Learned estimates of DFT results for real and hypothetical materials (not first-principles results)

- amorphous La21.5Al19.8O52.3N6.5: ML-r2SCAN+rVV10 (remark: a learned potential made the glass) elastic modulus 94 GPa
- Mo3Ge in contact with ZnTe(110): ML-r²SCAN interfacial energy σ 1.65 J/m2
- a-N0.8Ga0.2O1.5/MoS2 monolayer insulator-semiconductor interface: ML-r2SCAN with hybrid band edges (remark: a learned potential made the glass; this method failed a lab check) conduction-band offset (N0.8Ga0.2O1.5 minus MoS2) 1.62 eV
- Bi3O4Cl (space group No. 123): ML-r2SCAN+rVV10 ΔH_f -1.39 eV/atom
- Sb(0001)/KTaO3(110): ML-r2SCAN+rVV10 with HSE06 band edges n-type SBH -0.11 eV
- magnesium thallium cobalt bromide Mg2Tl2CoBr8 (space group No. 166): ML-r2SCAN and r2SCAN+rVV10 ε_s 11.0
- Fm-3m PbF2(111) on F-43m GaP(110): ML-r2SCAN+rVV10 with HSE06 band edges valence-band offset (PbF2 minus GaP) -2.89 eV
- ScPd3 in contact with AlSb(001): ML-r²SCAN interfacial energy σ 0.16 J/m2
- titanium aluminum oxide Ti2AlO (space group No. 194), (21-30)-oriented surface: ML-r2SCAN+rVV10 E_surf 2.00 J/m2
- CrHfSbO6 (space group No. 14), (112)-oriented surface, from the bulk band edges: ML-r²SCAN ionization energy 6.86 eV
- MoPt2Si3 in contact with AlGaN2(000-1): ML-r2SCAN with HSE06 band edges (remark: this method failed a lab check) n-type SBH 1.56 eV
- a-LaLuO3/4H-SiC insulator-semiconductor interface: ML-r2SCAN with hybrid band edges (remark: a learned potential made the glass; this method failed a lab check) conduction-band offset (LaLuO3 minus 4H-SiC) 0.08 eV
- NaSbO2F2 (space group No. 14): ML-r²SCAN estimated E_g 3.00 eV
- amorphous Sn24.5Si7.7Ga1.3O66.4: ML-r2SCAN with HSE06's shift (remark: a learned potential made the glass; this method failed a lab check) estimated Tauc gap 2.74 eV
- Cr7Ga2NiPd22Rh35 (space group No. 164): ML-r²SCAN shear modulus μ 95 GPa
- NaSrNbVO6 (space group No. 98): ML-r²SCAN ΔH_f -2.88 eV/atom